Properties predicted by machine learning for known or invented materials (not calculations)

| crystal | space group | case | theory | result |
|---|---|---|---|---|
| Ca3Sr2Si2N6 | C2/c | at 300 K | ML-r²SCAN | lattice thermal conductivity κ_L 2.45 W/(m K) |
| Au1 Br4 Rb1 | P2_1/c, no. 14 | - | ML-r²SCAN+rVV10 shifted to the HSE06 gap | η_max of an ideal 0.5 μm thick solar cell (direct transitions only) 15.4 % |
| Cd0.5625Mg0.4375S0.5Se0.5–In0.75Ga0.25As0.4375P0.5625 heterointerface (substrate: AlAs(001)) | - | - | ML-HSE06 with spin–orbit coupling | estimated energy gap of Cd0.5625Mg0.4375S0.5Se0.5 2.41 eV |
| As2 O4 Zn1 | P4_2/mbc, no. 135 | - | ML-r²SCAN | gravimetric heat capacity at constant volume (298 K) 0.489 J g⁻¹ K⁻¹ |
| Ba2 Ca1 Pd1 Zn10 Zr4 | Ima2, no. 46 | - | ML-r²SCAN | cohesion energy 2.97 eV/atom |
| O9 Ta2 V4 | P3c1, no. 158 | - | ML-r²SCAN+U | net magnetic moment μ 0.000 μ_B/atom |
| Zn5Ga2Sb6 | Pbam | - | ML-r²SCAN+rVV10 | cohesive energy per atom with spin-orbit coupling (SOC) 2.42 eV/atom |
| Ge1 Se4 Si1 | P2_1, no. 4 | - | ML-r²SCAN+rVV10 | n-type DOS effective mass 1.35 mₑ |